# Properties predicted by machine learning for materials that may not exist (not first-principles results)

Task: estimate the ML-r2SCAN meta-GGA result for TiGe₂O₆ in C2/c, monoclinic.
Answer: electron Fröhlich parameter α_e 4.4

Q: What does ML-r2SCAN meta-GGA give for SrAlSiN₃ in P2₁, monoclinic?
A: The electron Fröhlich parameter α_e is 1.77.

Q: What does ML-r2SCAN meta-GGA give for K₂PtO₂ in Immm, orthorhombic?
A: The electron Fröhlich parameter α_e is 3.9.

Task: estimate the ML-r2SCAN+rVV10 and r2SCAN result for Bi₂CaSe₄ in Fd-3m, cubic.
Answer: electron Fröhlich parameter α_e 1.03